| compound | theory | remark | n-type barrier height [eV] |
|---|---|---|---|
| Pnma NiGe(001) on Pnnm InS(010) | ML-r²SCAN+rVV10 with HSE06 band edges | this method failed a lab check | 0.91 |
| fluorite-type PtIn$_{2}$(110) deposited on orthorhombic palladium diselenide (001) | ML-r²SCAN+rVV10 with HSE06 band edges | this method failed a lab check | 0.31 |
| orthorhombic YGe$_{3}$(010) deposited on rhombohedral cesium oxide (0001) | ML-r²SCAN+rVV10 with HSE06 band edges | this method failed a lab check | 1.68 |
| bcc tungsten(100) deposited on tetragonal scandium phosphate (110) | ML-r²SCAN+rVV10 with HSE06 band edges | this method failed a lab check | 1.67 |
| cubic iron(100) deposited on rhombohedral barium hexafluoronickelate(IV) (10$\bar{1}$0) | ML-r²SCAN+rVV10 with HSE06 band edges | this method failed a lab check | 0.61 |
| bcc tantalum(100) deposited on tetragonal AlInAs$_{2}$(100) [zincblende (110)] | ML-r²SCAN+rVV10 with HSE06 band edges | this method failed a lab check | 0.63 |
| rhombohedral arsenic(0001) deposited on orthorhombic magnesium silicon nitride (010) | ML-r²SCAN+rVV10 with HSE06 band edges | this method failed a lab check | 3.05 |
| hexagonal NdGa$_{2}$(10$\bar{1}$2) deposited on tetragonal Hg$_{2}$GeSe$_{4}$(001) | ML-r²SCAN+rVV10 with HSE06 band edges | this method failed a lab check; 4f levels left out | 0.02 |
| tetragonal titanium trialuminide (112) deposited on orthorhombic magnesium silicon nitride (100) | ML-r²SCAN+rVV10 with HSE06 band edges | this method failed a lab check | 2.65 |
| fcc platinum(110) deposited on orthorhombic silver selenate (111) | ML-r²SCAN+rVV10 with HSE06 band edges | this method failed a lab check | 0.57 |
| P4/mmm FePt(100) on Fm-3m CaF2(111) | ML-r²SCAN+rVV10 with HSE06 band edges | this method failed a lab check | 3.02 |
| Pm-3m PrB6(111) on Ia-3 Sc2O3(110) | ML-r²SCAN+rVV10 with HSE06 band edges | this method failed a lab check; 4f levels left out | 1.59 |
| bcc niobium(100) deposited on orthorhombic disilicon dinitride oxide (100) | ML-r²SCAN+rVV10 with HSE06 band edges | this method failed a lab check | 3.40 |
| Pm-3m CuAu3(100) on Pm-3m BaSnO3(100) | ML-r²SCAN+rVV10 with HSE06 band edges | this method failed a lab check | -0.04 |
| Pm-3m RuAl(110) on R-3c NdAlO3(11-20) | ML-r²SCAN+rVV10 with HSE06 band edges | this method failed a lab check; 4f levels left out | 1.84 |
| hexagonal tantalum diboride (0001) deposited on cubic calcium oxide (100) | ML-r²SCAN+rVV10 with HSE06 band edges | this method failed a lab check | 1.31 |
| P-3m1 Co2AlSi2(11-20) on Fm-3m RbCl(100) | ML-r²SCAN+rVV10 with HSE06 band edges | this method failed a lab check | 2.98 |
| cubic zirconium dodecaboride (111) deposited on trigonal SrMg$_{2}$Sb$_{2}$(0001) | ML-r²SCAN+rVV10 with HSE06 band edges | this method failed a lab check | 0.64 |
| Fm-3m YP(100) on Fm-3m MnSe(100) | ML-r²SCAN+rVV10 with HSE06 band edges | this method failed a lab check | 1.69 |
| Fm-3m Co2MnGe(100) on P42/mnm ZnF2(101), fit 2 | ML-r²SCAN+rVV10 with HSE06 band edges | this method failed a lab check | 1.49 |
| orthorhombic LaRh(010) deposited on rhombohedral aluminum fluoride (0001) | ML-r²SCAN+rVV10 with HSE06 band edges | this method failed a lab check | 2.16 |
| cubic LaPb$_{3}$(100) deposited on rhombohedral ferric oxide (0001) | ML-r²SCAN+rVV10 with HSE06 band edges | this method failed a lab check | 1.05 |
| hexagonal scandium diboride (11$\bar{2}$0) deposited on monoclinic alumina(100) | ML-r²SCAN+rVV10 with HSE06 band edges | this method failed a lab check | 1.93 |
| I41md NbP(001) on P63/mmc CuAlO2(10-10) | ML-r²SCAN+rVV10 with HSE06 band edges | this method failed a lab check | 1.60 |